A fitted model's guesses for materials that may not exist (not calculations):

crystal  symmetry  functional  electronic DOS at the Fermi energy [per eV per atom]
ScZr18C3O4  No. 155  ML-DFT-r2SCAN  0.7
barium rhodium bismuth boride BaRhBiB  No. 129  ML-r2SCAN+rVV10  0.33
TeAg2Pt2  I41md  ML-DFT-r2SCAN  0.38
intermetallic W5Mo3  No. 12  ML-DFT-r2SCAN  0.44
IrCoZn3Al2Sr  No. 81  ML-DFT-r2SCAN  0.35
molybdenum rhodium silicide MoRhSi2  No. 186  ML-DFT-r2SCAN  0.46
intermetallic Ca2NiPt3Zn4  No. 115  ML-DFT-r2SCAN  0.33
lanthanum magnesium nickel germanide La2MgNi3Ge4  No. 115  ML-DFT-r2SCAN  0.44
barium iron silver oxide Ba6Fe2AgO3  No. 14  ML-r2SCAN+rVV10  0.44
titanium iridium carbide Ti3IrC  No. 63  ML-DFT-r2SCAN  0.8
Ge6Rh5Sn  Immm  ML-DFT-r2SCAN  0.32
lutetium iron arsenide LuFe4As2  No. 136  ML-DFT-r2SCAN  0.51
Y5Pt4Ga  P4/mmm  ML-DFT-r2SCAN  0.50
platinum vanadium sulfide PtV2S4  No. 139  ML-DFT-r2SCAN  0.41
hafnium zirconium arsenide Hf3ZrAs4  No. 156  ML-DFT-r2SCAN  0.29
tantalum vanadium silicide TaV5Si2  No. 115  ML-DFT-r2SCAN  1.1
strontium nickel boride SrNi4B  No. 62  ML-DFT-r2SCAN  0.47
Sr3Ca2Mg9P4Pd6  No. 216  ML-DFT-r2SCAN  0.27
intermetallic Hf2ZnIn3  No. 166  ML-DFT-r2SCAN  0.37
aluminum hafnium oxide AlHf2O3  No. 2  ML-DFT-r2SCAN  0.11
intermetallic LaPt2SnZn  No. 156  ML-DFT-r2SCAN  0.42
Nb3P3Os3C2N  P-6m2  ML-DFT-r2SCAN  0.35
Ca2Ag3Ir  Cm  ML-DFT-r2SCAN  0.37
Zr6P2Hg  No. 12  ML-DFT-r2SCAN  0.59
intermetallic Be4InPt7Au4  No. 166  ML-DFT-r2SCAN  0.26
magnesium ruthenium germanide Mg8RuGe2  No. 12  ML-DFT-r2SCAN  0.29
intermetallic Ca2InPt  No. 99  ML-DFT-r2SCAN  0.50
intermetallic CoAg6Al  No. 123  ML-DFT-r2SCAN  0.31
strontium palladium gold phosphide Sr2PdAuP2  No. 187  ML-r2SCAN+rVV10  0.18
Cu4Co4LaGe2As9  No. 13  ML-r2SCAN+rVV10  0.33
intermetallic Tb3Ni6Ga2  No. 229  ML-DFT-r2SCAN  0.66
Tm5SiS5  No. 6  ML-DFT-r2SCAN  0.19